Estimates, from a fitted model

Columns: ML-estimated elastic constant C13 [GPa]; ML-estimated enthalpy of formation from the elements [eV/atom]; ML-estimated hardness [HV]
Bi₄AlAsO₁₀: 37.1 -1.66 470
Ta₂FeLiH₂O₆: 70 -2.19 747
Ni₆Sr₃Ba₄Cl₃F₂₃: 49.2 -3.15 260
MgSrC₂O₆: 55 -2.43 380
Tb₀.₄Lu₀.₆: 25.9 -0.10 76
Fe₂YB₂C: 101 -0.45 1200
F₂: 2.73 -0.22 53
Rb₀.₀₄Na₀.₉₆AsF₆: 7.0 -2.58 110
GdIO: 16.8 -2.96 310
SrH₂O₂: 10.4 -2.01 260
H0.1401Hg0.7939Ba2CuO4.11: 53 -1.90 380
Fe₂BaSi₂ (I4/mmm, tetragonal): 41.4 -0.36 609
BaH₂S₂: 14.7 -1.14 110
CeRhGe5: 63 -0.54 460
MgNb6O16: 105 -2.88 800
P₀.₀₅As₀.₉₅ (R3̄m, rhombohedral): 35.0 0.00 190
Ti0.94Y0.06O2: 135 -3.30 800
IrZnSr₄S₇: 34.8 -1.68 360
CeCd₂: 36.9 -0.35 170
SnFe₂SrF₁₂: 32.9 -2.88 290
CsTaO3: 40.1 -2.87 505
PrCsIn2Ag2S6: 28.5 -1.09 200
YNbB₂Ir₂O₃: 148 -1.83 1100
GaNaSe₂: 18.9 -1.02 130